None of the values below was calculated or measured; each is a machine-learned estimate of what the named method would yield. Some random noise has been added.

Using ML-estimated r2SCAN, we find that the interfacial segregation energy (energy at the preferred interface site, taking the semiconductor interior as zero) for P occupying one Si site at an interface site in the TiB2/Si(111) stack (remark: an idealized interface) is -1.3 eV.
Question: For Se occupying one C site and Ni on a host lattice site on neighbouring sites in diamond, what is the neutral binding energy (referenced to the two isolated neutral defects, positive if pairing is favoured) in ML-estimated HSE06? Answer: 4.6 eV.
For the centre in ZnTe (F-43m) resulting from the capture of interstitial Au by a single Te vacancy, ML-estimated HSE06 gives the binding energy (energy released when two neutral defects form a neutral pair) as about 3.4 eV.
We report the ML-estimated r2SCAN+rVV10 work of separation for a film of Ti(0001) on fluorite-type CaF2(111) with 12.4 C atoms per square nanometre at the interface (remark: this method failed a lab check: a work of adhesion's change between two substrates) as 0.90 J/m².
With ML-estimated HSE06, the pair binding energy (neutral charge states, negative if unbound) for Cr at a site normally held by Mo adjacent to the Se-on-S substitution in bulk 2H-MoS2 is 0.4 eV.
The table lists the ML-estimated HSE06 neutral-state binding energy for silicon with Te occupying one Si site sitting right next to a single Pt interstitial as 0.6 eV.
Turning to the vacancy-centred InN3V cluster in silicon (remark: all defects neutral), the ML-estimated HSE06 overall binding energy amounts to 8.33 eV.
For reference, the ML-estimated r2SCAN segregation energy (final minus initial energy as the dopant leaves the semiconductor interior for the best interface site) for the P_Ge substitutional defect placed at the Mo (bcc)-on-Ge(001) interface (remark: an idealized interface) is about -1.7 eV.
With the ML-estimated HSE06 functional, the pair stabilization energy (energy saved by combining two neutral defects into a neutral complex) for a complex of Ta at an interstitial site and interstitial Co at nearest-neighbour separation in zinc-blende CdTe works out to 2.8 eV.
Density functional theory with ML-estimated HSE06 puts the incremental binding energy (separate cluster and interstitial minus the combined complex, all neutral) for the vanadium interstitial trapped by a monovacancy with two Be substituted in its first shell in germanium at 2.42 eV.
ML-estimated HSE06 binding energy (separated minus paired, all defects neutral) for Li substituting for W next to an adsorbed Nb atom in monolayer WSe2: 5.67 eV.
What does ML-estimated HSE06 give for the complex binding energy (sum of the two neutral formation energies minus that of the neutral pair) of a pair of adjacent defects in zinc-blende ZnTe comprising one N atom in an interstitial position and Ru at an interstitial site? 3.2 eV.
The ML-estimated HSE06 neutral-pair binding energy (positive when the pair is more stable than its separate neutral parts) for an extra Zr atom between lattice sites directly beside one W atom in an interstitial position in 3C-SiC is 3.78 eV.
With exchange and correlation described by ML-estimated r2SCAN+rVV10, the relaxed adhesion energy (work per area to split the interface, minimized over which surface keeps the impurity) for Os(0001) bonded to ε-TaN-type TaN(10-11) with a sheet density of 5.4e14 F atoms per cm² in between (remark: this method has passed no lab check, and failed one on pairs that react) is about 1.4 J/m2.
Within ML-estimated r2SCAN+rVV10, the relaxed work of separation (impurity left on the energetically preferred surface) for Rh(001)/BaWO4(001) (scheelite structure) with 0.11 ML of N between film and substrate (remark: this method failed a lab check: a work of adhesion's change between two substrates) comes to 0.82 J/m².
For the nearest-neighbour pair of the Re-on-Ge substitution and Al at a site normally held by Ge in germanium (remark: all defects neutral), the pair binding energy at the ML-estimated HSE06 level of theory is 0.1 eV.
The predicted neutral complex binding energy for the As_Hf substitutional defect and one Ba atom in place of a host Zr atom on neighbouring sites in Hf0.5Zr0.5O2 in hafnia's polar orthorhombic form, with Hf and Zr in alternate (001) planes, using ML-estimated HSE06, is 5.0 eV.
Result for Te on the Si sublattice at an interface site in the Y/Si(111) stack (remark: an idealized interface), ML-estimated r2SCAN level, solute segregation energy (energy with the dopant at its preferred interface site less that with it in the semiconductor): about -4.12 eV.
